Calculated results with some random noise added

Task: estimate the approximate HSE06 result for the niobium–hydrogen complex (Nb_Hf–H_i) in monoclinic hafnium oxide.
Answer: binding energy (positive if they attract) (Fermi level at mid-gap) -0.34 eV